Properties predicted by machine learning (not simulated directly)

compound	symmetry	case	method	remark	(0/1+) thermodynamic transition level above the valence band edge [eV]
hexagonal AlN	No. 186	Mn incorporated on the Al sublattice	ML-r2SCAN meta-GGA	further charges may be stable	1.73